All values below are estimates from a machine-learned model of what the named method would give, not calculations or measurements. Some random noise has been added.

Density functional theory with estimated r2SCAN puts the dopant segregation energy (best interface site relative to the semiconductor interior, negative if the interface is preferred) for a single Nb interstitial where HfSi2 meets SiGe(001) (remark: an idealized interface) at -2.8 eV.
We consider the Mn interstitial in the interfacial region of YC2/Si(110) (remark: an idealized interface), for which the estimated r2SCAN interfacial dopant segregation energy is about -1.5 eV.
Going by estimated r2SCAN, the segregation energy (best interface site versus semiconductor bulk, negative values favour pile-up) for one N atom in place of a host Si atom at the junction of TaMoN and SiGe(110) (remark: an idealized interface) should be -2.1 eV.
In this work, the interfacial segregation energy for an interface between ScSi (CrB type) and Ge(110) containing C substituting for Ge (remark: an idealized interface) at the estimated r2SCAN level is -0.9 eV.
At the estimated r2SCAN level, the dopant segregation energy (positive if the dopant prefers the semiconductor interior to every interface site) for the S interstitial located at the Si(001)/BaGe (relaxed from COD 2311050) boundary (remark: an idealized interface) is -4.74 eV.
Method: estimated r2SCAN; property: interfacial segregation energy; structure: the Cu_i defect at the interface of Si(001) with an overlayer of Ni3Ge (remark: an idealized interface); value: about -1.55 eV.
Evaluating the interfacial segregation energy for TaSn2 on Si(001) with one Be atom in place of a host Si atom at the interface (remark: an idealized interface) with estimated r2SCAN gives about -1.8 eV.
In the case of the Sn_Si substitutional defect at the interface of Si(111) with an overlayer of Ta5Si3 (remark: an idealized interface), the solute segregation energy (energy with the dopant at its preferred interface site less that with it in the semiconductor) from estimated r2SCAN is -0.4 eV.
We consider a single Fe interstitial placed at the Ni2Si (Co2Si type)-on-Ge(111) interface (remark: an idealized interface), for which the estimated r2SCAN solute segregation energy (energy with the dopant at its preferred interface site less that with it in the semiconductor) is about -2.6 eV.
The short answer is that the estimated r2SCAN dopant segregation energy (best interface site relative to the semiconductor interior, negative if the interface is preferred) for an interstitial Ru atom located at the Si(111)/Os boundary (remark: an idealized interface) is -2.2 eV.
Applied to an interface between Cr (bcc) and Ge(111) containing Al occupying one Ge site (remark: an idealized interface), estimated r2SCAN gives the segregation energy (minimum dopant energy over interface sites minus its energy within the semiconductor) as about -0.8 eV.
